Properties predicted by machine learning (not first-principles results):

formula & symmetry & system & functional & remark & result \\
\hline
TiSr$_2$Ra$_3$B$_4$S$_{13}$ & P2$_1$ & - & ML-HSE & - & high-frequency dielectric constant 4.55 \\
TaSnCr2B4 & P4/mmm & - & ML-r²SCAN & - & elastic shear modulus 119 GPa \\
Co with Ga in solid solution (900 K) & - & - & ML-r²SCAN & - & ΔG$_{seg}$ (bulk → GB) -0.20 eV \\
Ru$_2$Gd$_5$O$_{12}$ & C2/m & (11-2) surface plane, from the bulk band edges & ML-r²SCAN & - & IP 5.42 eV \\
Cu$_2$Co$_3$LiK$_3$O$_6$ & P-42$_1$m & - & ML-r²SCAN+U & - & predicted band gap 1.51 eV \\
Nb$_2$Mg$_4$O$_9$ & P2$_1$/c & interstitial magnesium, under the most favorable growth conditions for the defect & ML-r²SCAN with HSE06 band edges & further charges may be stable & defect formation energy with E$_F$ halfway between the VBM and CBM -0.86 eV \\
a-SiO$_2$/a-HfO$_2$ interface with Tl–Nb oxide interlayer (cation ratio 75:25) & - & - & ML-r²SCAN & a learned potential made the glass; this method failed a lab check; the HfO2 is largely crystalline & threshold-voltage change (ΔV$_{TH}$) -0.978 V \\
amorphous Nb2Zr2O9 on GaN & - & - & ML-r²SCAN with hybrid band edges & a learned potential made the glass; this method failed a lab check & conduction band step from the semiconductor to the insulator 0.92 eV \\
Al$_9$La$_3$Ge$_2$ & Immm & - & ML-r²SCAN & - & elastic shear modulus 40.7 GPa \\
a-Se$_{74}$As$_9$S$_9$Ge$_8$ & - & - & ML-r²SCAN+D3 & a learned potential made the glass & predicted energy gap excluding band tails 1.72 eV \\
Fe$_7$AsH$_8$O$_{14}$ & Pnma & - & ML-r²SCAN+U & - & elastic shear modulus 47.5 GPa \\
amorphous NSmO$_4$ on top of 4H-SiC & - & - & ML-r²SCAN with hybrid band edges & a learned potential made the glass; this method failed a lab check; 4f levels left out & conduction band step from the semiconductor to the insulator 0.57 eV \\
Ti$_2$ScP & Cmcm & - & ML-r²SCAN & - & predicted band gap 0.00 eV \\
Zn(0001)/1L SnO contact & - & - & ML-r²SCAN+rVV10 with HSE06 band edges & this method failed a lab check & barrier height Φ$_{Bn}$ 1.63 eV \\
MgSiO$_3$ & C2/c & - & ML-r²SCAN & - & effective mass (holes) 3.7 m_e \\
β-AlGaO3/β-Al0.75In0.25GaO3 on β-Al0.75Ga1.25O3(010) & - & - & an ML model of a dielectric-dependent hybrid with spin–orbit coupling & this method failed a lab check & valence band step from the second layer to the first layer -0.05 eV \\
RbTlFe2Br8 & C2 & - & ML-r²SCAN+U+rVV10 & - & effective mass (holes) 4.9 m_e \\
SrCaZnSb2 & Cmc21 & (100) surface, from the bulk band edges & ML-HSE & - & IP 3.84 eV \\
junction between GaAs$_{0.5625}$P$_{0.3125}$Sb$_{0.125}$ and AlAs, coherently strained to (001)-oriented InAs & - & - & ML-HSE06 with spin–orbit coupling & this method failed a lab check & valence band step from the second layer to the first layer 0.58 eV \\
Ru & P6$_3$/mmc & selenium dissolved at low concentration & ML-r²SCAN & - & solution energy E$_{sol}$ (elemental solute reference) 1.92 eV \\
Nb$_2$CaTe$_2$S$_2$ & P2$_1$ & - & ML-HSE & - & high-frequency dielectric constant 12.2 \\
amorphous Pt72Si11Al11P6 & - & - & ML-r²SCAN & a learned potential made the glass; the modulus is about 15% above a fully relaxed glass's & tensile modulus 114 GPa \\
RbMgInBr6 & P-31c & (0001) surface & ML-r²SCAN+rVV10 & - & surface formation energy 0.17 J m-2 \\
CuScCr$_2$O$_8$·2H$_2$O & P-1 & - & ML-r²SCAN & - & ε(0) 10.4 \\
Mg$_2$RhGeTaO$_8$ & C2 & (31-1) surface plane & ML-r²SCAN & - & surface formation energy 1.32 J m-2 \\
Hf$_4$Y$_2$C$_3$N$_3$ & Pm-3 & - & ML-r²SCAN & - & predicted band gap 0.00 eV \\
GaZn$_2$KO$_4$ & I-42m & - & ML-G0W0 with spin-orbit coupling & - & predicted band gap 4.11 eV \\
Sr4Ge3Pb2S12 & Pc & temperature: 300 & ML-r²SCAN+rVV10 & - & isotopically pure average lattice thermal conductivity at room temperature (r2SCAN, BTE) 0.51 W/m·K \\
Rb2MnI3Cl & Immm & - & ML-HSE & - & predicted band gap 4.16 eV \\
Fddd RuGa2(010) on Pn-3m Cu2O(110) & - & - & ML-r²SCAN+rVV10 with HSE06 band edges & - & valence band step from the substrate to the film 1.25 eV \\
6H SiC(0001)B/Tl$_2$O(0001) & - & - & ML-r²SCAN+rVV10 & this method failed a lab check & work of separation per unit area 0.95 J m-2 \\
Li$_2$Sc$_3$AlB$_3$Os$_2$Pb & C2/m & - & ML-r²SCAN & - & elastic shear modulus 61 GPa \\